Task: estimate the ML-r²SCAN+U result for the (001) surface of FeAsO3 (Pnma).
Answer: ionization energy 6.02 eV

Task: estimate the ML-DFT (r2SCAN) result for YOF(0001) surface (R-3m, no. 166).
Answer: ionization energy 6.75 eV

Q: What does ML-r²SCAN+rVV10 give for ScSb3S6(100) surface (Cmc2_1, no. 36)?
A: The ionization energy is 5.74 eV.

Task: estimate the ML-r²SCAN+rVV10 result for Na2Fr2Ca8BiSb3O4(100) surface (Pmmm, no. 47).
Answer: ionization energy 1.95 eV

Task: estimate the ML-DFT (r2SCAN) result for the (113) surface of RbIn4As3Te2 (P-4m2).
Answer: ionization energy 4.77 eV

Task: estimate the ML-DFT (r2SCAN) result for the (001) surface of Ba16MnHf7O32 (P4/mmm).
Answer: ionization energy 3.25 eV

Task: estimate the ML-r²SCAN+rVV10 result for BiV2Te3I(10-10) surface (P3m1, no. 156).
Answer: ionization energy 4.97 eV

Q: What does ML-r²SCAN+rVV10 give for CaPr2CuO5(101) surface (P4/mbm, no. 127) (remark: 4f levels left out)?
A: The ionization energy is 4.28 eV.

Q: What does ML-r²SCAN+rVV10 give for the (001) surface of Pb3Bi2MgO9 (P-42m)?
A: The ionization energy is 5.25 eV.

Q: What does ML-r²SCAN+rVV10 give for the (102) surface of Rb2BaSnSe4 (I-42m)?
A: The ionization energy is 4.31 eV.

Q: What does ML-r²SCAN+rVV10 give for Ba3PbS4(11-20) surface (R3m, no. 160)?
A: The ionization energy is 4.31 eV.

Task: estimate the ML-DFT (r2SCAN) result for BNbO4(010) surface (Pnna, no. 52).
Answer: ionization energy 8.31 eV

Task: estimate the ML-DFT (r2SCAN) result for the (001) surface of CuV2O6 (C2/m).
Answer: ionization energy 7.29 eV

Q: What does ML-DFT (r2SCAN) give for SrMgPt2O6(21-30) surface (P6_3/mcm, no. 193)?
A: The ionization energy is 5.04 eV.

Q: What does ML-DFT (r2SCAN) give for the (10-1) surface of MnNb2O6 (P21/c)?
A: The ionization energy is 5.81 eV.

Task: estimate the ML-DFT (r2SCAN) result for the (100) surface of Tl2WO3(MnO3) (P2_13, no. 198).
Answer: ionization energy 4.84 eV